These calculated values have been blurred a little, so none is exact

zinc-blende SiGe in F-43m, P_Ge-P_Si pair, an ordered alloy by approximate HSE06 (remark: P_Ge–P_Si can rearrange into a lower defect; P_Si(+1) can rearrange into a lower defect) -> binding energy (positive if they attract) (Fermi level at mid-gap) -0.64 eV
bulk 2H-MoS2, Ti_Mo substitutional defect paired with the P-on-S substitution at nearest-neighbour distance by approximate HSE06 -> complex binding energy for total charge -2 -0.21 eV
quartz-type GeO2, vacancy of Ge next to interstitial H by approximate HSE06 (remark: v_Ge–H_i can rearrange into a lower defect; v_Ge can rearrange into a lower defect) -> pair binding energy (v_Ge(-2) + H_i(+1) → v_Ge–H_i(-1)) 3.16 eV
3C-SiC, Fe interstitial carrying total charge +2 by approximate HSE06 (remark: At the highest saddle the closed shell isn't the lowest electronic state; If the spin changes on the way, to 4 unpaired electrons, the barrier in r2SCAN could be as low as 2.76 eV; If the spin changes on the way, to 4 unpaired electrons, the barrier in HSE06 could be as low as 2.55 eV; If the spin changes on the way, to 2 unpaired electrons, the barrier in r2SCAN in the smaller cell could be as low as 2.86 eV) -> migration barrier (in all three dimensions) 3.51 eV